About these data: all values are estimated by a machine-learned model of the named method and are neither calculated nor measured. Some random noise has been added.

For the B4V cluster in diamond-cubic Ge (Fd-3m) (remark: all defects neutral), ML-predicted HSE06 gives the cumulative binding energy as 0.1 eV.
Question: For an oxygen atom occupying a germanium lattice site complexed with a silver interstitial defect in zincblende GeSi (compositionally ordered alloy), what is the E<sub>b</sub> for neutral pair from neutral constituents (positive = bound) in ML-predicted HSE06? Answer: 1.83 eV.
At the ML-predicted HSE06 level, the E_bind for neutral defects (positive = bound) for the complex formed by substitutional Ag on the Si site and an interstitial C atom (Ag(Si)–C(i)) in zinc-blende GeSi (compositionally ordered alloy) is 0.4 eV.
Turning to interstitial W paired with interstitial Hf in Ge, the ML-predicted HSE06 binding energy (positive if they attract) (between neutral defects) amounts to 2.0 eV.
In the ML-predicted HSE06 description of the Co interstitial complexed with the vacancy in germanium, the pairing energy (neutral pair from neutral constituents, positive means attraction) is about 3.2 eV.
Here the association energy for neutral defects (positive if bound) for the yttrium-boron pair (Y_Ge–B_Ge) in α-germanium is given by ML-predicted HSE06 as 1.1 eV.
If ML-predicted HSE06 is used for a cobalt–silver defect pair (Co_Ge–Ag_i) in zincblende SiGe (an ordered alloy), the resulting Eb for neutral defects (positive means attraction) is 1.6 eV.
The ML-predicted HSE06 data give the binding energy for neutral defects (positive means attraction) for a pair made of Zn on a lattice site and P on a lattice site in diamond-cubic Ge (Fd-3m, No. 227) as about 1.90 eV.
Question: For the As2V cluster in Ge with an extra boron atom between lattice sites attached, what is the interstitial binding energy (relative to the existing neutral cluster and a distant neutral interstitial, positive if bound) in ML-predicted HSE06? Answer: 4.6 eV.
For the Cu–Al complex (Cu_Si–Al_Si) in elemental silicon-I, ML-predicted HSE06 gives the binding energy (positive if they attract) (between neutral defects) as about 0.6 eV.
At the ML-predicted HSE06 level, the E_bind (neutral defects, > 0 is attractive) for a pair made of nitrogen replacing germanium and beryllium replacing silicon (N_Ge–Be_Si) in zincblende Si0.5Ge0.5 (alloy with ordered site occupancy) is 2.0 eV.
ML-predicted HSE06 binding energy (positive if they attract) (between neutral defects) for a defect pair of a Si vacancy defect and Sr replacing Ge in zinc-blende Si0.5Ge0.5 (ordered mixed crystal): 3.3 eV.
